Estimated by a model fitted to DFT

ML-r2SCAN+rVV10 run on rock salt-structured NaF (110) with a Na (110) overlayer (remark: this method failed a lab check: a work of adhesion's change between two substrates) finished: work of separation = 0.42 J/m²
ML-r2SCAN+rVV10 run on Pm-3m CsAu(110) on Pmc21 AlInN2(100) [wurtzite (11-20)] finished: work of separation = 0.74 J/m²
ML-r2SCAN+rVV10 run on trigonal SnS2 (0001)/cubic ErAuSn (110) interface finished: work of separation = 1.37 J/m²
ML-r2SCAN+rVV10 run on cubic DyH2 (111)/rhombohedral Sr2NBr (10-14) interface (remark: this method failed a lab check: work of separation) finished: work of separation = 0.6 J/m²
ML-r2SCAN+rVV10 run on cubic K3AuO (110)/monoclinic ZrS3 (001) interface finished: work of separation = 0.5 J/m²
ML-r2SCAN+rVV10 run on cubic Th (111)/W (110) (Im-3m) interface finished: work of separation = 3.79 J/m²
ML-r2SCAN+rVV10 run on hexagonal AlTi4N3 (0001)/cubic Mg2Si (110) interface (remark: this method failed a lab check: work of separation) finished: work of separation = 2.88 J/m²
ML-r2SCAN+rVV10 run on cubic DyNiSb (110)/cubic ScNiBi (110) interface finished: work of separation = 2.73 J/m²
ML-r2SCAN+rVV10 run on cubic Rh (111)/cubic Cu3Au (111) interface finished: work of separation = 4.09 J/m²
ML-r2SCAN+rVV10 run on orthorhombic ZrGe2 (010)/rhombohedral RbNdS2 (10-11) interface (remark: this method failed a lab check: work of separation) finished: work of separation = 0.66 J/m²
ML-r2SCAN+rVV10 run on Fm-3m NaI(100) on P63mc BeO(11-20) finished: work of separation = 0.29 J/m²
ML-r2SCAN+rVV10 run on P-31m SrSb2O6(11-20) on Pnma SrCaSn(100) finished: work of separation = 2.08 J/m²